# Neural-network predictions for materials that may not exist

According to ML-r²SCAN+rVV10, Sr2GaCuSO3 (P63) has an elastic shear modulus of 45 GPa.
According to ML-r2SCAN meta-GGA, ordered Ba0.5Ca0.5Ir2GaSi (Amm2) has a compression modulus of 88 GPa.
According to an ML model of a learned potential, silicon magnesium oxynitride glass (Mg/(Si+Mg) = 0.39, N/(N+O) = 0.29) has a ρ_mass of 2.7 g/cc.
According to ML-r²SCAN+rVV10, tetragonal NbGa3 (101)/hexagonal WN (0001) (remark: this method failed a lab check) has a work of separation of 4.8 J m-2.
At the ML-r2SCAN meta-GGA level, the (100) surface of Pt2MnGe (Fm-3m) shows an electron work function of 4.7 eV.
At the ML-HSE06 hybrid DFT level, O on S's site in MgAgScS3 (P21/m) (remark: further charges may be stable) shows a (-/0) defect level above the top of the valence band of 2.0 eV.
At the ML-r2SCAN meta-GGA level, CaSnSe3 (R-3) shows an elastic shear modulus of 20 GPa.
According to ML-r²SCAN+rVV10, ordered K0.5Na0.5BiSe2 (P-1) has a predicted band gap of 1.4 eV.
At the ML-r2SCAN meta-GGA level, Rb2KCa2F7 (I4/mmm) shows a CBM effective mass of 0.6 m0.
According to ML-r²SCAN+rVV10, amorphous Y49Hf44Ta7 oxide (remark: a learned potential made the glass) has a Young's modulus E of 128 GPa.
At the ML-r²SCAN, quasi-harmonic to first order level, YGaHg3S3 (Immm) shows an average linear CTE at room temperature (r2SCAN) of 20 10⁻⁶/K.
At the ML-r²SCAN+rVV10 level, Sn0.72In0.15Al0.13O1.86 glass (remark: a learned potential made the glass) shows a mass density ρ_m of 6.3 g/cc.
According to ML-r2SCAN meta-GGA, a (0 1 -1)-oriented Sr2Ca2Ta2GaFeO12 surface (P1) has a surface energy per unit area of 1.3 J m-2.
According to ML-HSE06 hybrid DFT, Mn3GeCl8 (R-3m) has a predicted band gap of 4.2 eV.
At the ML-r²SCAN+rVV10 level, cubic AgBr (110)/rhombohedral ScAlCO (01-12) (remark: this method failed a lab check) shows a work of separation of 1.1 J m-2.
According to ML-r²SCAN with HSE06's shift, amorphous Ti69Hf31 oxide (remark: a learned potential made the glass; this method failed a lab check) has a predicted Tauc-plot optical bandgap of 4.1 eV.
According to ML-HSE06 hybrid DFT, a N substitutional on O in In2ZnZrO6 (R3) (remark: further charges may be stable) has a (0/+) defect level above the top of the valence band of 1.2 eV.
At the ML-r2SCAN meta-GGA level, LaTiBi2O6 (P1) shows a CBM effective mass of 1.0 m0.
At the ML-r²SCAN with HSE06 band edges level, a N substitutional on P in BaP10 (Cmc21) (remark: further charges may be stable) shows a (-/0) defect level above the top of the valence band of 1.9 eV.
At the ML-r²SCAN+rVV10 level, the ML ZrSe2/W (110) interface shows an unrelaxed work of separation W_sep of 1.8 J m-2.
At the ML-r2SCAN meta-GGA level, lithium metaaluminate (LiAlO2) (I-42d) shows an ε(0) of 6.0.
At the ML-r²SCAN, without spin-orbit coupling, over all directions level, ordered NaI0.6Br0.4 (P63/mmc) shows a CBM effective mass of 0.3 m0.
According to ML-r²SCAN+rVV10, Hg4Sr3BeS8 (P2221) has a compression modulus of 47 GPa.
According to ML-HSE06 hybrid DFT, the (100) surface of BaCo2(P2O7)2 (P-1) (from the bulk band edges) has an E_vac − E_VBM of 9.4 eV.